ordered In<sub>0.5</sub>Ga<sub>0.5</sub>F<sub>3</sub> (space group C2) by ML-DFT (r2SCAN) → ΔH<sub>f</sub> -2.85 eV atom⁻¹
MgAuP (space group F-43m) by ML-DFT (r2SCAN) → ΔH<sub>f</sub> -0.39 eV atom⁻¹
Ni<sub>2</sub>PdAs (space group Cmcm) by ML-DFT (r2SCAN) → ΔH<sub>f</sub> -0.25 eV atom⁻¹
Sc<sub>2</sub>RhPd<sub>5</sub> (space group Pbam) by ML-DFT (r2SCAN) → ΔH<sub>f</sub> -0.79 eV atom⁻¹
Mg8Sn8Bi15F (space group C2) by ML-HSEsol → ΔH<sub>f</sub> -0.16 eV atom⁻¹
K<sub>2</sub>CuMnSe<sub>4</sub> (space group Fddd) by ML-r2SCAN+rVV10 → ΔH<sub>f</sub> -0.83 eV atom⁻¹
LuScCl<sub>6</sub> (space group R-3) by ML-DFT (r2SCAN) → ΔH<sub>f</sub> -2.53 eV atom⁻¹
CuGe<sub>4</sub>Ga<sub>8</sub> (space group F-43m) by ML-DFT (r2SCAN) → ΔH<sub>f</sub> 0.06 eV atom⁻¹
AgMnNbO<sub>4</sub> (space group Pnma) by ML-r2SCAN+U+rVV10 → ΔH<sub>f</sub> -2.10 eV atom⁻¹
Li<sub>2</sub>ZnSnS<sub>4</sub> (space group C2) by ML-r2SCAN+rVV10 → ΔH<sub>f</sub> -1.03 eV atom⁻¹
Al<sub>2</sub>Ag<sub>2</sub>In (space group I4/mmm) by ML-DFT (r2SCAN) → ΔH<sub>f</sub> 0.04 eV atom⁻¹
Ba<sub>2</sub>La<sub>4</sub>Cu<sub>2</sub>GePt<sub>4</sub> (space group Immm) by ML-DFT (r2SCAN) → ΔH<sub>f</sub> -0.85 eV atom⁻¹
Ta2NbAlB8 (space group P63/mmc) by ML-DFT (r2SCAN) → ΔH<sub>f</sub> -0.53 eV atom⁻¹
Ba<sub>3</sub>AgAl (space group P2<sub>1</sub>/m) by ML-DFT (r2SCAN) → ΔH<sub>f</sub> -0.15 eV atom⁻¹
CaY<sub>2</sub>Zn<sub>6</sub> (space group P6/mmm) by ML-DFT (r2SCAN) → ΔH<sub>f</sub> -0.37 eV atom⁻¹
Mg2Ag5Al (space group Pbam) by ML-DFT (r2SCAN) → ΔH<sub>f</sub> -0.13 eV atom⁻¹